| Formula | Functional | Remark | Elastic modulus [GPa] |
|---|---|---|---|
| Zr-Hf-Al-Si-O-N glass (cation ratio Zr:Hf:Al:Si = 51:18:18:13, N/(N+O) = 0.37) | ML-r²SCAN+rVV10 | a learned potential made the glass | 150 |
| non-crystalline Co–Ta–Zr (57 at.% Co, 28 at.% Ta and 15 at.% Zr) | ML-DFT-r2SCAN | a learned potential made the glass; the modulus is about 15% above a fully relaxed glass's | 135 |
| Si–C–O glass (73 at.% Si, 20 at.% C and 7 at.% O, density 2.712 g/cm³) | ML-r²SCAN+rVV10 | a learned potential made the glass | 172 |
| Si-Al-B-O-N glass (cation ratio Si:Al:B = 72:19:9, N/(N+O) = 0.66) | ML-r²SCAN+rVV10 | a learned potential made the glass | 191 |